Estimates, from a fitted model

Columns: ML-estimated linear thermal expansion coefficient [10⁻⁶/K]; ML-estimated formation enthalpy [eV per atom]; ML-estimated thermal conductivity [W/(m K)]; ML-estimated melting temperature T_m [kelvin]
NbErSr2O6: 8.5 -3.42 2.41 2700
Al2Ba0.05O8Si2Sr0.95: 6.1 -3.39 2.48 1900
PSb: 10.1 -0.04 9.2 920
Mn1.5B0.001C0.499O3: 11.7 -1.88 3.15 1400
MgGeP2: 4.3 -0.41 21.5 1300
Pt2MnTiBa2: 12.4 -0.67 1.13 1300
Ga0.8879Al0.0987Ta0.9934Cr0.02O4: 5.1 -2.79 3.52 1800
MnEu2Ge3: 15.2 -0.65 1.88 1300
Ti4.532Ho0.5Si2.688Al0.28: 10.1 -0.71 9.7 2100
Mn0.68Zn0.32O: 10.7 -1.95 4.45 1800
Cu0.8Ag0.2AlSe2: 8.0 -0.77 1.52 1300
AgGaCd2Se4: 5.3 -0.60 1.24 1200
CoFeSc2O6: 8.9 -2.71 5.8 1900
NiSiF6: 19.5 -2.97 4.68 990
Sc12Si4C13: 9.2 -0.68 14.1 2200
MoNbYSr3O9: 9.0 -3.11 1.89 2100
Mn0.84Cd2.16TeO6: 9.9 -1.51 2.91 1500
Y5O3: 11.5 -2.44 7.5 2200
RbSbO3: 17.0 -1.84 3.89 1700
FeGe0.233Si2.097: 9.9 -0.29 7.7 1500
CoTl4NaBr6Cl: 29.2 -1.01 0.330 650
Ge2As3Cu: 8.1 -0.06 6.0 910
Er2CS: 10.1 -1.55 10.8 2800
rhombohedral Ce0.17Gd0.83 [R-3m]: 11.5 -0.08 6.1 1400